{"compound": "Y5Mn3Al2Fe6Ni", "space_group": "Cmce", "method": "ML-r2SCAN, quasi-harmonic to first order", "direction-averaged linear expansion coefficient αL(300 K) computed with the r2SCAN functional [ppm/K]": 11.2}